A fitted model's guesses for possibly hypothetical materials

Ti5Tl18Hg6Sb4 (P-62m) / ML-PBEsol / estimated E_g: 0.00 eV
Sr2Cu2Tc2O7 (P1) / ML-HSE06, on the structure from r²SCAN+U / clamped-ion dielectric permittivity ε(∞): 6.08
Pm-3m ScPt3(111) on Fd-3m NdPt2(111) / ML-r²SCAN+rVV10 (remark: this method failed a lab check) / work per unit area to separate the interface into two free surfaces: 3.88 J m⁻²
PtAu2 (I4/mmm) / ML-PBEsol / modulus of rigidity: 36.0 GPa
SrWO4 (I41/a), neutral W vacancy, W-rich / ML-r2SCAN / defect formation energy: 13.39 eV
La2CoPtN (P4/mmm) / ML-r2SCAN / electron-phonon resistivity at 300 K: 27.1 μΩ cm
YMnGeO5 (P-1), calculated at 300 K / ML-r²SCAN+U / isotopically pure lattice thermal conductivity: 4.0 W/(m·K)
R-3c Al2O3(0001) on R-3m B(10-11), fit 2 / ML-r²SCAN+rVV10 with HSE06 band edges / valence band lineup (Al2O3 measured from B): -4.35 eV
SrCaSi (Pnma) / ML-LAK / estimated E_g: 0.91 eV
Zr2Ni2AlSb (I-42d) / ML-r²SCAN+rVV10 (remark: without LO-TO splitting) / highest optical phonon frequency at Γ: 327 cm⁻¹
GdYO4 (P2/c), (111) surface, from the bulk band edges / ML-r2SCAN / E_vac − E_VBM: 5.92 eV
YMgCuGa (F-43m), (100) slab / ML-r2SCAN / work function φ: 3.87 eV